junction between Cd0.75Mg0.25S0.3125Se0.625Te0.0625 and In0.125Al0.5625Ga0.3125As0.3125Sb0.6875 on InP(001) by ML-HSE06 + spin-orbit coupling (remark: this method failed a lab check) → valence band lineup (Cd0.75Mg0.25S0.3125Se0.625Te0.0625 measured from In0.125Al0.5625Ga0.3125As0.3125Sb0.6875) -1.42 eV
ZnTe/GaAs0.9375P0.0625 on GaAs(001) by ML-HSE06 + spin-orbit coupling (remark: this method failed a lab check) → valence band lineup (ZnTe measured from GaAs0.9375P0.0625) 0.36 eV
junction between In0.625Ga0.375As0.9375P0.0625 and MgS on GaSb(001) by ML-HSE06 + spin-orbit coupling (remark: this method failed a lab check) → valence band lineup (In0.625Ga0.375As0.9375P0.0625 measured from MgS) 2.07 eV
junction between Ga0.875In0.125As and InP0.625As0.375 on GaAs(001) by ML-HSE06 + spin-orbit coupling (remark: this method failed a lab check) → valence band lineup (In0.125Ga0.875As measured from InAs0.375P0.625) 0.06 eV
junction between Ge0.65625Si0.34375 and Ga0.8125Al0.1875As on Si0.75Ge0.25(001) by ML-HSE06 + spin-orbit coupling (remark: this method failed a lab check) → valence band lineup (Si0.34375Ge0.65625 measured from Al0.1875Ga0.8125As) 0.33 eV
junction between GaAs and In0.125Al0.75Ga0.125P0.8125Sb0.1875 on GaAs(001) by ML-HSE06 + spin-orbit coupling (remark: this method failed a lab check) → valence band lineup (GaAs measured from In0.125Al0.75Ga0.125P0.8125Sb0.1875) 0.41 eV
junction between Ga0.5In0.5P and Hg0.375Zn0.0625Mg0.5625Te on GaAs(001) by ML-HSE06 + spin-orbit coupling (remark: this method failed a lab check) → valence band lineup (In0.5Ga0.5P measured from Hg0.375Zn0.0625Mg0.5625Te) -0.79 eV
junction between GaSb and Hg0.1875Zn0.125Cd0.6875Se on InAs(110) by ML-HSE06 + spin-orbit coupling (remark: this method failed a lab check) → valence band lineup (GaSb measured from Hg0.1875Zn0.125Cd0.6875Se) 1.31 eV